Machine-learning estimates, not calculations

We ran ML-HSE06 on substitutional Se on the O sublattice beside O on the Sn site in cassiterite (SnO2) and found that its fixed-charge binding energy for O_Sn(-2) + Se_O(0) → O_Sn–Se_O(-2) is 1.97 eV.

We ran ML-estimated HSE06 on one Y atom in place of a host Ga atom paired with one Ni atom in an interstitial position at nearest-neighbour distance in wurtzite GaN and found that its binding energy, neutral complex from neutral partners is 0.21 eV.

When a single Cu atom replacing Hf as a nearest neighbour of Si substituting for Hf in polar orthorhombic HfO2 in Pca21 is calculated with surrogate HSE06, the binding energy associated with Cu_Hf(0) + Si_Hf(+1) → Cu_Hf–Si_Hf(+1) is 0.93 eV.

When Ag on Si's site next to As on Si's site in quartz (SiO2) in P3221 is calculated with ML-predicted HSE06, the complex binding energy for total charge -4 is -1.29 eV.

We ran ML-estimated HSE06 on a complex of the Cd-on-Ga substitution and Zr occupying one Ga site at nearest-neighbour separation in zinc-blende GaP and found that its binding energy (positive if they attract) (Fermi level at the conduction band's bottom) is 0.03 eV.

When the Na_B substitutional defect adjacent to a vacancy on the As sublattice in c-BAs is calculated with ML-estimated HSE06, the association energy for Na_B(0) + v_As(+1) → Na_B–v_As(+1) is 2.86 eV.

When Mg at a C site paired with an O_i interstitial in C in Fd-3m is calculated with ML-HSE06, the fixed-charge binding energy for Mg_C(+1) + O_i(0) → Mg_C–O_i(+1) is 3.89 eV.

When Zn on the Si sublattice and a vacant Si site side by side in β-Si3N4 is calculated with ML-predicted HSE06, the binding energy of the neutral pair is 1.8 eV.

We ran ML-HSE06 on the Si_O-Cr_i pair in θ-Al2O3 and found that its energy lowering upon pairing, Si_O(+4) + Cr_i(+3) → Si_O–Cr_i(+7) is -2.83 eV.

We ran surrogate HSE06 on a Cr interstitial next to interstitial Li in silicon and found that its complex binding energy, Cr_i(0) + Li_i(+1) → Cr_i–Li_i(+1) is 0.34 eV.

When Li on the Zn sublattice and a single Cd atom replacing Zn side by side in InGaZnO4 in P2/m (an ordered alloy) is calculated with ML-estimated HSE06, the binding energy of the neutral pair is 0.15 eV.

When the 1NN complex of one Sc atom in place of a host Si atom with substitutional O on the C site in 4H-SiC in P63mc is calculated with ML-HSE06, the pair binding energy for a Fermi level at the conduction band's bottom is 1.57 eV.

We ran surrogate HSE06 on Sr at a site normally held by Mo immediately neighbouring one O atom in place of a host S atom in 2H-MoS2 in P63/mmc and found that its binding energy for O_S(0) + Sr_Mo(-2) → O_S–Sr_Mo(-2) is 0.9 eV.

When a single Al atom replacing Sc with B at a site normally held by Sc as its nearest neighbour in bixbyite Sc2O3 is calculated with surrogate HSE06, the binding energy (attraction positive) for Al_Sc(0) + B_Sc(0) → Al_Sc–B_Sc(0) is 0.4 eV.

When Fe on Al's site next to O on As's site in zinc-blende AlAs is calculated with ML-HSE06, the energy lowering upon pairing, Fe_Al(-1) + O_As(+1) → Fe_Al–O_As(0) is 1.15 eV.

When a single La atom replacing Ga and the N_As substitutional defect on neighbouring sites in zinc-blende GaAs is calculated with estimated HSE06, the binding energy associated with La_Ga(0) + N_As(0) → La_Ga–N_As(0) is 0.75 eV.